Estimates for ideal, clean interfaces

At the ML-estimated r²SCAN+rVV10 level, zinc metasilicate (110) on a hexagonal cadmium sulfide (112̄0) substrate shows a work of separation W_sep of 0.63 J/m^2.
According to ML-estimated r²SCAN+rVV10, Cmc21 BaZnF4(010) on I4/mmm Ca4P2O(110) has a work of separation W_sep of 0.66 J/m^2.
At the ML-estimated r²SCAN+rVV10 level, P-3m1 SnS2(0001) on Pm-3m CsBr(100) shows a work of separation W_sep of 0.16 J/m^2.
At the ML-estimated r²SCAN+rVV10 level, HfMo₂(100) on an Ir₄Si₅(001) substrate shows a work of separation W_sep of 4.54 J/m^2.
According to ML-estimated r²SCAN+rVV10, vanadium(110) on a samarium oxysulfide (011̄1) substrate (remark: this method failed a lab check: work of separation) has a work of separation W_sep of 2.29 J/m^2.
At the ML-estimated r²SCAN+rVV10 level, dicalcium germanide (001) on a potassium hydride (100) substrate shows a work of separation W_sep of 0.57 J/m^2.
According to ML-estimated r²SCAN+rVV10, TiW(100) [bcc (100)] on a cobalt monosilicide (111) substrate has a work of separation W_sep of 4.76 J/m^2.
At the ML-estimated r²SCAN+rVV10 level, Pd₃Sn(100) on a BeO₂H₂(011) substrate (remark: this method failed a lab check: work of separation) shows a work of separation W_sep of 0.63 J/m^2.
According to ML-estimated r²SCAN+rVV10, YB-terminated aluminium diboride-structured yttrium diboride (112̄1) with an iridium(001) overlayer (remark: this method has passed no lab check, and failed one on pairs that react) has a work of separation W_sep of 5.07 J/m^2.
At the ML-estimated r²SCAN+rVV10 level, cubic boron nitride (110) on a hexagonal cadmium selenide (112̄0) substrate shows a work of separation W_sep of 0.3 J/m^2.
According to ML-estimated r²SCAN+rVV10, Pd₃S(001) on a copper gallium sulfide (101) substrate (remark: this method failed a lab check: work of separation) has a work of separation W_sep of 1.53 J/m^2.
According to ML-estimated r²SCAN+rVV10, Pt₅Se₄(001) on a Cu₁₅Si₄(110) substrate has a work of separation W_sep of 2.11 J/m^2.
According to ML-estimated r²SCAN+rVV10, TiTc(110) on a LaCuO₃(112̄0) substrate has a work of separation W_sep of 5.39 J/m^2.
According to ML-estimated r²SCAN+rVV10, Im-3m Mo(100) on Pnma NiSi(011) has a work of separation W_sep of 4.39 J/m^2.
According to ML-estimated r²SCAN+rVV10, cobalt distannide (110) on a titanium dioxide (100) [P4₂/mnm] substrate (remark: this method failed a lab check: work of separation) has a work of separation W_sep of 0.51 J/m^2.
According to ML-estimated r²SCAN+rVV10, P-6m2 WN(10-12) on P63/mmc Co(0001) has a work of separation W_sep of 4.28 J/m^2.
According to ML-estimated r²SCAN+rVV10, BaPdS₂(010) on a beryllium selenide (110) substrate has a work of separation W_sep of 0.35 J/m^2.
According to ML-estimated r²SCAN+rVV10, silver(110) on a niobium diarsenide (201̄) substrate has a work of separation W_sep of 1.82 J/m^2.
According to ML-estimated r²SCAN+rVV10, CuMnAs(001) on an YRh₂(111) substrate has a work of separation W_sep of 3.32 J/m^2.
At the ML-estimated r²SCAN+rVV10 level, HfW₂(100) on a scandium monosilicide (111) substrate shows a work of separation W_sep of 4.01 J/m^2.
According to ML-estimated r²SCAN+rVV10, gallium phosphate (0001) on a magnesium chloride (0001) substrate has a work of separation W_sep of 0.15 J/m^2.
According to ML-estimated r²SCAN+rVV10, trivanadium silicide (100) on an AuZn(110) substrate has a work of separation W_sep of 3.05 J/m^2.
At the ML-estimated r²SCAN+rVV10 level, YCo₅(0001) on a RbPrSe₂(101̄4) substrate (remark: this method failed a lab check: work of separation) shows a work of separation W_sep of 1.49 J/m^2.
At the ML-estimated r²SCAN+rVV10 level, R-3m PtCoO2(11-20) on Fm-3m Al(100) shows a work of separation W_sep of 3.43 J/m^2.
At the ML-estimated r²SCAN+rVV10 level, cubic copper(I) iodide (110) on an indium nitride (101̄0) substrate shows a work of separation W_sep of 1.15 J/m^2.
According to ML-estimated r²SCAN+rVV10, beryllium(0001) on a boron arsenide (111)B substrate (remark: this method failed a lab check: work of separation) has a work of separation W_sep of 1.76 J/m^2.
According to ML-estimated r²SCAN+rVV10, zinc monoantimonide (010) on a copper gallium sulfide (103) substrate has a work of separation W_sep of 0.9 J/m^2.
At the ML-estimated r²SCAN+rVV10 level, Im-3m Fe(100) on Cmcm Y3Ge4(001) shows a work of separation W_sep of 2.9 J/m^2.
At the ML-estimated r²SCAN+rVV10 level, P4/nmm Bi2OS2(001) on R-3m KPrS2(10-14) shows a work of separation W_sep of 0.4 J/m^2.
At the ML-estimated r²SCAN+rVV10 level, sodium lutetium sulfide (101̄4) on a NaTmS₂(101̄4) substrate shows a work of separation W_sep of 1.34 J/m^2.
At the ML-estimated r²SCAN+rVV10 level, zirconium nitride (100) on a FeNi₃(100) substrate shows a work of separation W_sep of 3.09 J/m^2.
At the ML-estimated r²SCAN+rVV10 level, zirconia(110) (polar orthorhombic hafnia type) with a thallium(0001) overlayer (remark: this method failed a lab check: a work of adhesion's change between two substrates) shows a work of separation W_sep of 0.64 J/m^2.